Estimates for ideal, clean interfaces

1. ThRh3 (110) grown on monoclinic Ga2O3 (100): estimated r2SCAN+rVV10 (remark: this method failed a lab check: work of separation) ideal work of separation (W_sep) 1.56 J m⁻²
2. Ta(110) on WSi2(001) (molybdenum disilicide structure): estimated r2SCAN+rVV10 (remark: this method has passed no lab check, and failed one on pairs that react) separation work 4.6 J m⁻²
3. BaMoO4 (001) grown on LiBr (100): estimated r2SCAN+rVV10 ideal work of separation (W_sep) 0.65 J m⁻²
4. Ti3Se4 (10-10) grown on Ba3MgNb2O9 (11-20): estimated r2SCAN+rVV10 (remark: this method failed a lab check: work of separation) ideal work of separation (W_sep) 1.59 J m⁻²
5. P63/m Sr3GaN3(0001) on Fm-3m BaF2(111): estimated r2SCAN+rVV10 ideal work of separation (W_sep) 0.86 J m⁻²
6. V3Si (110) grown on HfS2 (0001): estimated r2SCAN+rVV10 (remark: this method failed a lab check: work of separation) ideal work of separation (W_sep) 2.5 J m⁻²
7. ZrB2 (0001) grown on YMg (110): estimated r2SCAN+rVV10 ideal work of separation (W_sep) 4.41 J m⁻²
8. P63/mmc Os(0001) on P63/mmc WS2(0001): estimated r2SCAN+rVV10 (remark: this method failed a lab check: work of separation) ideal work of separation (W_sep) 1.15 J m⁻²
9. Pt2Ge (10-10) grown on Cu6Sn5 (100): estimated r2SCAN+rVV10 ideal work of separation (W_sep) 2.45 J m⁻²
10. Fm-3m PmPo(100) on P42/mnm IrO2(100): estimated r2SCAN+rVV10 ideal work of separation (W_sep) 3.03 J m⁻²
11. Ac (111) grown on ScVO4 (101): estimated r2SCAN+rVV10 (remark: this method failed a lab check: work of separation) ideal work of separation (W_sep) 1.9 J m⁻²
12. Zr (10-10) grown on Ca2Ge (001): estimated r2SCAN+rVV10 (remark: this method failed a lab check: work of separation) ideal work of separation (W_sep) 1.75 J m⁻²
13. ZrTe (10-11) grown on GeAsSe (001): estimated r2SCAN+rVV10 (remark: this method failed a lab check: work of separation) ideal work of separation (W_sep) 1.41 J m⁻²
14. I4/mmm Pt2Si(112) on Pmc21 AlInN2(100) [wurtzite (11-20)]: estimated r2SCAN+rVV10 (remark: this method failed a lab check: work of separation) ideal work of separation (W_sep) 2.32 J m⁻²
15. I4/m Ta4N5(001) on I4/m Nb5Se4(100): estimated r2SCAN+rVV10 ideal work of separation (W_sep) 0.83 J m⁻²
16. Cs2HgO2 (110) grown on Bi2Te3 (0001): estimated r2SCAN+rVV10 ideal work of separation (W_sep) 0.26 J m⁻²
17. I-42d CuInSe2(110) on Fm-3m NaBr(100): estimated r2SCAN+rVV10 ideal work of separation (W_sep) 0.21 J m⁻²
18. Pm-3m BaMoO3(100) on Pm-3m ErMg(100): estimated r2SCAN+rVV10 ideal work of separation (W_sep) 3.46 J m⁻²
19. Pm-3m UO3(100) on I-4 ZnAl2Te4(100): estimated r2SCAN+rVV10 ideal work of separation (W_sep) 0.73 J m⁻²
20. HfB2 (10-11) grown on ScF3 (100): estimated r2SCAN+rVV10 (remark: this method failed a lab check: work of separation) ideal work of separation (W_sep) 0.86 J m⁻²
21. LaZn (110) grown on Ge2ON2 (110): estimated r2SCAN+rVV10 (remark: this method failed a lab check: work of separation) ideal work of separation (W_sep) 3.28 J m⁻²
22. PtSn2 (110) grown on SrGa4 (112): estimated r2SCAN+rVV10 ideal work of separation (W_sep) 1.22 J m⁻²
23. Ag3AsS4 (110) grown on hexagonal GaN (10-10): estimated r2SCAN+rVV10 ideal work of separation (W_sep) 0.93 J m⁻²
24. V3B4 (001) grown on YSb (100): estimated r2SCAN+rVV10 ideal work of separation (W_sep) 3.08 J m⁻²
25. AlInAs2 (100) [zincblende (110)] grown on FeAs2 (101): estimated r2SCAN+rVV10 ideal work of separation (W_sep) 1.37 J m⁻²
26. SrNbO3 (010) grown on Cs2S3 (010): estimated r2SCAN+rVV10 (remark: this method failed a lab check: work of separation) ideal work of separation (W_sep) 1.26 J m⁻²
27. CoSb3 (110) grown on BP (110): estimated r2SCAN+rVV10 ideal work of separation (W_sep) 1.77 J m⁻²
28. Sc (0001) in contact with NiGe (111): estimated r2SCAN+rVV10 (remark: this method has passed no lab check, and failed one on pairs that react) separation work 3.48 J m⁻²
29. Cr2AlC (0001) grown on InSe (0001) (P63/mmc): estimated r2SCAN+rVV10 (remark: this method failed a lab check: work of separation) ideal work of separation (W_sep) 1.31 J m⁻²
30. Gd2BiO2 (001) grown on DyNiSb (100): estimated r2SCAN+rVV10 (remark: this method failed a lab check: work of separation) ideal work of separation (W_sep) 2.09 J m⁻²
31. Ag4SiO4 (111) grown on KInTe2 (110): estimated r2SCAN+rVV10 ideal work of separation (W_sep) 0.95 J m⁻²
32. P63/mmc Hf(0001) on Fm-3m K2SiF6(111): estimated r2SCAN+rVV10 (remark: this method failed a lab check: work of separation) ideal work of separation (W_sep) 0.42 J m⁻²